RbCl₂F₇ (P1̄, #2) by ML-HSE06 -> ε_∞ 2.27